# Surrogate-model predictions for real and hypothetical materials (not first-principles results)

AsGa4N3 (space group I-42m), cobalt on the gallium site (Co_Ga) / ML-r2SCAN+rVV10 with HSE06 band edges (remark: further charges may be stable) / (1−/0) defect level above the top of the valence band 0.94 eV
LiYF4 (YLF) (space group I4_1/amd), fluorine vacancy defect (Vac_F) / ML-r2SCAN with HSE06 band edges (remark: further charges may be stable) / (1−/0) defect level above the top of the valence band 8.56 eV
Ge5Ni4S10SeSi2 (space group P2_1), silicon vacancy defect (Vac_Si) / ML-r2SCAN with HSE06 band edges (remark: further charges may be stable) / (1−/0) defect level above the top of the valence band 0.40 eV
O25V4W5 (space group I-4), tungsten self-interstitial (W_i) / ML-HSE06 (remark: further charges may be stable) / (1−/0) defect level above the top of the valence band 2.97 eV
NaPr(SeO4)2 (space group P-1), interstitial O / ML-HSE06 (remark: further charges may be stable; 4f levels left out) / (1−/0) defect level above the top of the valence band 3.14 eV
Hg2Ge2AsP3 (space group C2), Mo on As's site / ML-HSE06 (remark: further charges may be stable) / (1−/0) defect level above the top of the valence band 0.44 eV
O18Sc6SeTi3 (space group P1), nitrogen on the oxygen site (N_O) / ML-HSE06 (remark: further charges may be stable) / (1−/0) defect level above the top of the valence band 2.05 eV
NaAl4Zn4N7 (space group P21), interstitial Al / ML-r2SCAN with HSE06 band edges (remark: further charges may be stable) / (1−/0) defect level above the top of the valence band 3.37 eV
O21Pb7Sn3Ti4 (space group R3), titanium self-interstitial (Ti_i) / ML-HSE06 (remark: further charges may be stable) / (1−/0) defect level above the top of the valence band 3.24 eV
C23H24Cl2CoN5O2P (space group P1), F on O's site / ML-HSE06 (remark: further charges may be stable) / (1−/0) defect level above the top of the valence band 2.80 eV
Ge4OSe3 (space group P-1), nitrogen on the oxygen site (N_O) / ML-HSE06 (remark: further charges may be stable) / (1−/0) defect level above the top of the valence band 0.11 eV
ScAlO3 (scandium aluminate) (space group Pnma), iron on the scandium site (Fe_Sc) / ML-DD-RSH-CAM (remark: further charges may be stable) / (1−/0) defect level above the top of the valence band 4.00 eV
SrBi2Ta2O9 (strontium bismuth tantalate) (space group Cmc2_1), tantalum vacancy defect (Vac_Ta) / ML-HSE06 (remark: further charges may be stable) / (1−/0) defect level above the top of the valence band 1.29 eV
BP (boron phosphide) (space group F-43m), silicon on the phosphorus site (Si_P) / ML-r2SCAN with HSE06 band edges (remark: further charges may be stable) / (1−/0) defect level above the top of the valence band 0.17 eV
La2S4Zn (space group Pnma), antisite zinc on the sulfur sublattice (Zn_S) / ML-DD-RSH-CAM (remark: further charges may be stable) / (1−/0) defect level above the top of the valence band 3.57 eV
AgAsO5Sn (space group C2/c), aluminum on the tin site (Al_Sn) / ML-r2SCAN with HSE06 band edges (remark: further charges may be stable) / (1−/0) defect level above the top of the valence band 1.22 eV